Approximate values: calculated results with some random noise added.

The approximate r2SCAN number for the metastable E(+/0) - E<sub>VBM</sub> of the F–Ge complex (F<sub>O</sub>–Ge<sub>Al</sub>) in sapphire (Al<sub>2</sub>O<sub>3</sub>) is 3.4 eV.
According to approximate HSE06, the metastable E(3−/4−) - E<sub>VBM</sub> for a vacancy of O next to a vacancy of O in HfO2 (Pca21) equals about 5.37 eV.
For the metastable E(4+/3+) - E<sub>VBM</sub> of C on O's site next to Ti on Zr's site in monoclinic ZrO2 (P21/c), approximate HSE06 yields 2.8 eV.
As for the C–H complex (C<sub>O</sub>–H<sub>i</sub>) in monoclinic HfO<sub>2</sub>, the metastable E(3+/2+) - E<sub>VBM</sub> with approximate HSE06 comes out at about 2.52 eV.
Note that the approximate HSE06 metastable E(+/0) - E<sub>VBM</sub> for As on Ga's site next to interstitial H in zinc-blende GaAs (F-43m) is about 1.13 eV.
According to approximate r2SCAN, the metastable E(+/0) - E<sub>VBM</sub> for the S–K complex (S<sub>O</sub>–K<sub>i</sub>) in low quartz (SiO<sub>2</sub>) (remark: S_O–K_i(+1) is lower with its parts further apart; the host may rearrange around S_O–K_i(0)) equals 6.53 eV.
For Al on Si's site next to a vacancy of O in Si2N2O (Cmc21), the metastable E(0/−) - E<sub>VBM</sub> expected from approximate HSE06 is 1.95 eV.
